Machine-learning estimates, not calculations

| crystal | symmetry | system | method | result |
|---|---|---|---|---|
| bixbyite In2O3 | Ia-3 | aluminum at an indium site next to a chlorine atom occupying an oxygen site | ML-estimated HSE06 | binding energy (positive if they attract) (Fermi level at mid-gap) 0.38 eV |
| monoclinic ZrO2 | - | complex of calcium replacing a zirconium atom and a S_O substitution | ML-predicted HSE06 | pair binding energy for a Fermi level at the conduction band's bottom 0.29 eV |
| ZB GaAs | - | Zn on Ga's site next to interstitial Cr | estimated HSE06 | binding energy (positive if they attract) (Zn_Ga(-1) + Cr_i(+1) → Zn_Ga–Cr_i(0)) 0.51 eV |
| 4H-SiC | P63mc | nearest-neighbour configuration of Ti substituting for C and Bi on the C sublattice | ML-HSE06 | binding energy of the complex formed via Bi_C(+1) + Ti_C(+2) → Bi_C–Ti_C(+3) 0.22 eV |
| crystalline InGaZnO4, with Ga and Zn ordered in rows | - | W-on-Ga substitution paired with the Ca_Zn substitutional defect at nearest-neighbour distance | ML-estimated HSE06 | pair binding energy for a Fermi level at the conduction band's bottom 0.07 eV |
| diamond cubic Si | - | magnesium at a silicon site paired with a chlorine interstitial | ML-estimated HSE06 | binding energy for all-neutral constituents 2.26 eV |
| rutile SnO2 | - | N replacing an O atom paired with S on the O site | estimated HSE06 | defect-pair binding energy for N_O(-1) + S_O(0) → N_O–S_O(-1) 0.14 eV |
| wurtzite AlN | - | nearest-neighbour configuration of the Cd-on-Al substitution and B substituting for Al | estimated HSE06 | binding energy of the -1 complex 0.26 eV |
| β-Ga2O3 | C2/m | C on O's site next to Te on O's site | ML-HSE06 | binding energy (positive if they attract) (C_O(+2) + Te_O(0) → C_O–Te_O(+2)) 0.92 eV |
| polar orthorhombic HfO2 | - | Mn_Hf-H_i pair | surrogate HSE06 | binding energy, neutral complex from neutral partners 3.88 eV |
| α-Al2O3 | - | Ta_Al-Cl_i complex | ML-predicted HSE06 | Fermi-level-dependent binding energy at the valence band's top -0.99 eV |
| germanium | - | B_Ge-F_i complex | estimated HSE06 | binding energy (positive if they attract) (B_Ge(-1) + F_i(+1) → B_Ge–F_i(0)) 0.72 eV |
| zircon, ZrSiO4 | - | Ge at a Zr site paired with Sr in place of one Zr atom | ML-estimated HSE06 | pair binding energy for a Fermi level at mid-gap 0.38 eV |
| zinc-blende AlAs | - | substitutional N on the As site next to one Fe atom in place of a host Al atom | ML-estimated HSE06 | binding energy with pair and constituents neutral 0.29 eV |
| HfZrO4 | Pc | nearest-neighbour configuration of Na at an interstitial site and a single B atom replacing Zr, an ordered alloy | surrogate HSE06 | complex binding energy with E_F at the conduction band's bottom 1.23 eV |
| zinc-blende InP | F-43m | substitutional Sb on the In site in the first coordination shell of O occupying one P site | estimated HSE06 | complex binding energy, O_P(+1) + Sb_In(+2) → O_P–Sb_In(+3) -0.75 eV |